Surrogate-model predictions for materials that may not exist (not first-principles results):

Task: estimate the ML-r²SCAN, quasi-harmonic to first order result for RbTi<sub>2</sub>N<sub>3</sub> (P-3m1).
Answer: average linear CTE at room temperature (r2SCAN) 12.1 ppm/°C

Task: estimate the ML-DFT-r2SCAN result for In7AlAs8 (F-43m).
Answer: orientation-averaged linear expansion coefficient α(300 K) 5.4 ppm/°C

Q: What does ML-r²SCAN, quasi-harmonic to first order give for Sc4Co4Si6N (Pbam)?
A: The average linear CTE at room temperature (r2SCAN) is 8.7 ppm/°C.

Q: What does ML-DFT-r2SCAN give for Cu2MgGeTe4 (I-42m)?
A: The orientation-averaged linear expansion coefficient α(300 K) is 9.0 ppm/°C.

Task: estimate the ML-r²SCAN, quasi-harmonic to first order result for MgRh<sub>2</sub>P (Pnma).
Answer: average linear CTE at room temperature (r2SCAN) 11.5 ppm/°C

Q: What does ML-r²SCAN, quasi-harmonic to first order give for Mg2Fe3S (P4332)?
A: The average linear CTE at room temperature (r2SCAN) is 14.1 ppm/°C.

Task: estimate the ML-DFT-r2SCAN result for Ba2MgO3 (Immm).
Answer: orientation-averaged linear expansion coefficient α(300 K) 13.9 ppm/°C

Q: What does ML-DFT-r2SCAN give for Ca2LaSbO6 (R-3)?
A: The orientation-averaged linear expansion coefficient α(300 K) is 7.7 ppm/°C.

Task: estimate the ML-r²SCAN, quasi-harmonic to first order result for SrAu<sub>9</sub>Zn<sub>3</sub> (C2/m).
Answer: average linear CTE at room temperature (r2SCAN) 18.0 ppm/°C

Q: What does ML-r²SCAN, quasi-harmonic to first order give for MnSc<sub>2</sub>O<sub>4</sub> (Fd-3m)?
A: The average linear CTE at room temperature (r2SCAN) is 6.5 ppm/°C.

Q: What does ML-r²SCAN+rVV10 give for NiSnAs<sub>2</sub> (I-42d)?
A: The orientation-averaged linear expansion coefficient α(300 K) is 7.1 ppm/°C.

Task: estimate the ML-r²SCAN+rVV10, quasi-harmonic to first order result for K<sub>2</sub>Th<sub>2</sub>Se<sub>5</sub> (P-1).
Answer: average linear CTE at room temperature (r2SCAN) 15.3 ppm/°C

Q: What does ML-r²SCAN, quasi-harmonic to first order give for ReIr<sub>7</sub> (Fm-3m)?
A: The average linear CTE at room temperature (r2SCAN) is 6.2 ppm/°C.

Task: estimate the ML-DFT-r2SCAN result for Mg<sub>2</sub>HfO<sub>4</sub> (C2/m).
Answer: orientation-averaged linear expansion coefficient α(300 K) 6.9 ppm/°C

Q: What does ML-DFT-r2SCAN give for Ti7VS8 (Fm-3m)?
A: The orientation-averaged linear expansion coefficient α(300 K) is 10.9 ppm/°C.

Q: What does ML-r²SCAN, quasi-harmonic to first order give for Sr<sub>4</sub>Dy<sub>2</sub>NiB<sub>2</sub>O<sub>11</sub> (C2/m)?
A: The average linear CTE at room temperature (r2SCAN) is 10.9 ppm/°C.

Task: estimate the ML-r²SCAN+rVV10 result for Ba<sub>2</sub>S<sub>3</sub> (I4<sub>1</sub>md).
Answer: orientation-averaged linear expansion coefficient α(300 K) 19.9 ppm/°C

Q: What does ML-r²SCAN, quasi-harmonic to first order give for Sr<sub>2</sub>HfO<sub>4</sub> (P4<sub>2</sub>/ncm)?
A: The average linear CTE at room temperature (r2SCAN) is 8.4 ppm/°C.

Task: estimate the ML-DFT-r2SCAN result for Ca<sub>2</sub>Mg<sub>3</sub>O<sub>5</sub> (Cmmm).
Answer: orientation-averaged linear expansion coefficient α(300 K) 12.6 ppm/°C

Q: What does ML-r²SCAN, quasi-harmonic to first order give for C<sub>12</sub>H<sub>8</sub>BrF<sub>3</sub>N<sub>2</sub>O<sub>3</sub> (P-1)?
A: The average linear CTE at room temperature (r2SCAN) is 21.8 ppm/°C.

Task: estimate the ML-DFT-r2SCAN result for WP (Cmcm).
Answer: orientation-averaged linear expansion coefficient α(300 K) 5.9 ppm/°C

Q: What does ML-r²SCAN, quasi-harmonic to first order give for Pu<sub>2</sub>H<sub>4</sub>Se (R-3m)?
A: The average linear CTE at room temperature (r2SCAN) is 14.2 ppm/°C.

Task: estimate the ML-DFT-r2SCAN result for Y<sub>6</sub>MoO<sub>12</sub> (Pnma).
Answer: orientation-averaged linear expansion coefficient α(300 K) 8.8 ppm/°C

Q: What does ML-DFT-r2SCAN give for AgGaS2 (I-42d)?
A: The orientation-averaged linear expansion coefficient α(300 K) is 7.0 ppm/°C.